These calculated values have been blurred a little, so none is exact

Calculations on F on N's site next to Si on Ga's site in wurtzite GaN (space group P63mc) with approximate HSE yield a (3+/1+) defect level above the top of the valence band of 2.26 eV.